According to ML-DFT-HSE06, glassy SiAlLaOx (Si:Al:La = 82:12:6) (remark: a learned potential made the glass) has an estimated bandgap with tail states of 5.9 eV.
According to ML-DFT-HSE06, amorphous Si75Ta25 oxynitride with 13% N (remark: a learned potential made the glass) has an estimated bandgap with tail states of 3.8 eV.
According to ML-DFT-r2SCAN, glassy Si0.31Al0.29Y0.29Ta0.11Ox (remark: a learned potential made the glass) has an estimated bandgap with tail states of 4.3 eV.
According to ML-r²SCAN+D3, glassy Ga–Ge–Te–Se (14 at.% Ga, 15 at.% Ge, 15 at.% Te and 56 at.% Se) (remark: a learned potential made the glass) has an estimated electronic band gap ignoring tail states of 1.4 eV.
According to ML-DFT-r2SCAN, glassy Al-Si-Y-O-N (cation ratio Al:Si:Y = 42:36:22, N/(N+O) = 0.23) (remark: a learned potential made the glass) has an estimated bandgap with tail states of 3.6 eV.
According to ML-DFT-r2SCAN, glassy Y0.52Si0.48Ox (remark: a learned potential made the glass) has an estimated bandgap with tail states of 4.6 eV.
At the ML-DFT-HSE06 level, amorphous Ge8Si7S77Se8 (remark: a learned potential made the glass) shows an estimated electronic band gap ignoring tail states of 3.1 eV.
According to ML-r²SCAN+D3, glassy Ga–Ge–Si–S (12 at.% Ga, 14 at.% Ge, 24 at.% Si and 50 at.% S) (remark: a learned potential made the glass) has an estimated electronic band gap ignoring tail states of 1.9 eV.
According to ML-DFT-HSE06, glassy La0.53Al0.25Ge0.22Ox (remark: a learned potential made the glass) has an estimated bandgap with tail states of 5.1 eV.
According to ML-r²SCAN+D3, glassy Ga–Se (18 at.% Ga and 82 at.% Se) (remark: a learned potential made the glass) has an estimated electronic band gap ignoring tail states of 1.3 eV.
At the ML-DFT-r2SCAN level, glassy Ge-O-N (N/(N+O) = 0.16) (remark: a learned potential made the glass) shows an estimated bandgap with tail states of 2.8 eV.
According to ML-r²SCAN+D3, glassy Ga–As–Te–Se (13 at.% Ga, 49 at.% As, 8 at.% Te and 30 at.% Se) (remark: a learned potential made the glass) has an estimated electronic band gap ignoring tail states of 1.4 eV.
At the ML-r²SCAN+D3 level, glassy Si–Te–S (20 at.% Si, 15 at.% Te and 65 at.% S) (remark: a learned potential made the glass) shows an estimated electronic band gap ignoring tail states of 1.9 eV.
According to ML-r²SCAN+D3, glassy Ge–Sb–Te (32 at.% Ge, 4 at.% Sb and 64 at.% Te) (remark: a learned potential made the glass) has an estimated electronic band gap ignoring tail states of 0.9 eV.
According to ML-r²SCAN+D3, glassy Ga–Ge–Sb–Te–Se (36 at.% Ga, 8 at.% Ge, 11 at.% Sb, 34 at.% Te and 11 at.% Se) (remark: a learned potential made the glass) has an estimated electronic band gap ignoring tail states of 1.4 eV.
According to ML-DFT-r2SCAN, glassy Ga-Al-Sc-O-N (cation ratio Ga:Al:Sc = 68:20:12, N/(N+O) = 0.34) (remark: a learned potential made the glass) has an estimated bandgap with tail states of 2.6 eV.